Note: every value here is a machine-learned estimate of the named method's result; none was calculated or measured. Some random noise has been added.

Next is interstitial C at the interface of VSi2 on SiGe(001) (remark: an idealized interface), where ML-estimated r2SCAN puts the dopant segregation energy (positive if the dopant prefers the semiconductor interior to every interface site) at about -2.3 eV.
The incremental binding energy (separate cluster and interstitial minus the combined complex, all neutral) obtained with ML-estimated HSE06 for interstitial Pt bound to a complex of one vacancy and one Sb on adjoining lattice sites in silicon is 4.19 eV.
ML-estimated r2SCAN predicts the segregation energy per dopant atom for As on the Ge sublattice at the interface of Ge(111) with an overlayer of YPt3 (relaxed from COD 1537937) (remark: an idealized interface) to be -1.5 eV.
The entry for Ca on the Si sublattice and the Cl interstitial in adjacent positions in the Si (Fd-3m) lattice records the ML-estimated HSE06 association energy (energy released on pairing, with all species neutral) as about 2.38 eV.
In the ML-estimated r2SCAN description of Rh(001) bonded to orthorhombic perovskite-type CaTiO3(100) with H at 11.1 atoms per nm² in between (remark: not checked against measurements), the work of separation after relaxation is about 0.4 J/m2.
Checked the ML-estimated r2SCAN+rVV10 work of separation (relaxed, with the impurity staying on whichever surface gives the lower energy) for Au(111) bonded to TaSi2(10-11) (C40 structure) with Cl at 10.8 atoms per nm² in between (remark: this method has passed no lab check, and failed one on pairs that react) and got 0.4 J/m².
When Cu(001) on Sb2O3(100) (valentinite structure) with N at a coverage of 0.14 ML where the two meet (remark: this method failed a lab check: a work of adhesion's change between two substrates) is treated with ML-estimated r2SCAN+rVV10, the relaxed work of adhesion is 0.3 J/m².
Note that the ML-estimated r2SCAN interfacial dopant segregation energy for a single Zn atom replacing Si at the interface between TiPdGe and Si(001) (remark: an idealized interface) is about -1.7 eV.
Turning to a film of Ag(111) on Al2O3(0001) (corundum structure) with 5.8 S atoms per square nanometre at the interface (remark: this method failed a lab check: a work of adhesion's change between two substrates), the ML-estimated r2SCAN+rVV10 relaxed work of adhesion amounts to 1.0 J/m2.
The ML-estimated r2SCAN result for the segregation energy per dopant atom of one S atom in place of a host Si atom at the boundary between Si(110) and a film of Ti3Pt5 (relaxed from COD 1522192) (remark: an idealized interface) is -2.2 eV.
What does ML-estimated HSE06 give for the pair stabilization energy (energy saved by combining two neutral defects into a neutral complex) of a defect pair in LaAlO3 (R-3c) with a single Zr atom replacing Al next to one N atom in place of a host O atom? about 4.0 eV.
